Machine-learning estimates for real and hypothetical materials (not calculations):

Cs2MgZnAs2 (space group P-4m2), temperature: 300 | ML-r2SCAN meta-GGA | mean lattice thermal conductivity with one isotope of each element at 300 K by the Boltzmann equation in r2SCAN: 1.6 W/(m K)
Rb2Li3GaS4 (space group Pnma), temperature: 300 | ML-r2SCAN meta-GGA | mean lattice thermal conductivity with one isotope of each element at 300 K by the Boltzmann equation in r2SCAN: 1.0 W/(m K)
ScHS (space group P-6m2), at 300 K | ML-r2SCAN meta-GGA | isotopically pure lattice thermal conductivity: 31 W/(m K)
SbSe (space group R3m) | ML-r²SCAN+D4 | mean lattice thermal conductivity with one isotope of each element at 300 K by the Boltzmann equation in r2SCAN: 1.5 W/(m K)